Learned estimates of DFT results (not first-principles results)

* V3Ir on top of 4H-SiC(0001): ML-r²SCAN interfacial energy 2.07 J/m²
* Ti7ThO16 in I-4m2, neutral Th vacancy, Th-rich: ML-r²SCAN formation energy 14.62 eV